Approximate values: calculated results with some random noise added.

The approximate r2SCAN with HSE06 band edges number for the Schottky barrier Φ_n of HfSi deposited on Si(001), with interfacial Er (remark: this method failed its lab check; 4f levels left out) is 0.29 eV.
Approximate r2SCAN with HSE06 band edges predicts the Schottky barrier Φ_n for MgY on diamond(111) (remark: this method failed its lab check) to be 4.5 eV.
With the approximate r2SCAN+rVV10 with HSE06 band edges functional, the Schottky barrier Φ_n for Al(111) bonded to KCl(110) works out to 2.19 eV.
Based on approximate r2SCAN+rVV10 with HSE06 band edges, the Schottky barrier Φ_n for a LaCuO3(01-12) [R-3c]/SiO2(001) [I-42d] stack (remark: this method failed a lab check: a barrier's change between two metals on one substrate) is estimated at about 3.86 eV.
The approximate r2SCAN+rVV10 with HSE06 band edges prediction for the Schottky barrier Φ_n of Pm-3m LaZn(111) on R-3m NaRhO2(0001) (remark: this method failed a lab check: a barrier's change between two metals on one substrate) is about 0.05 eV.
[approximate r2SCAN+rVV10 with HSE06 band edges] The Schottky barrier Φ_n for a TaSi2(0001) [P6422]/TeO3(0001) [R-3c] stack (remark: this method failed a lab check: a barrier's change between two metals on one substrate) is about 0.1 eV.
The conduction-band offset (insulator minus the semiconductor) obtained with approximate r2SCAN with hybrid band edges for a-Be0.6Nd0.4O1.2/InP (remark: a learned potential made the glass; this method failed its lab check; 4f levels left out) is about 2.9 eV.
For Fd-3m TiW(100) [bcc (100)] on Fm-3m PbSe(100) (remark: this method failed a lab check: a barrier's change between two metals on one substrate), we find the approximate r2SCAN+rVV10 with HSE06 band edges Schottky barrier Φ_n to be -0.6 eV.
Checked the approximate r2SCAN+rVV10 with HSE06 band edges Schottky barrier Φ_n for Fm-3m InTe(111) on P63/mmc MoS2(0001) (remark: this method failed a lab check: a barrier's change between two metals on one substrate) and got about 0.5 eV.
